Machine-learning estimates, not calculations

{"compound": "WN(0001)/ZrSiSe(001) interface", "method": "ML-estimated r2SCAN+rVV10", "work of interfacial separation [J m-2]": 1.67}
{"compound": "Zr(101̄0)/Co₂FeAl(111) interface", "method": "ML-estimated r2SCAN+rVV10", "work of interfacial separation [J m-2]": 4.59}
{"compound": "PtGe₂(110)/Mg₂GeO₄(110) interface", "method": "ML-estimated r2SCAN+rVV10", "remark": "this method failed a lab check: work of separation", "work of interfacial separation [J m-2]": 1.67}
{"compound": "PrCd(110)/Na(100) interface", "method": "ML-estimated r2SCAN+rVV10", "work of interfacial separation [J m-2]": 0.78}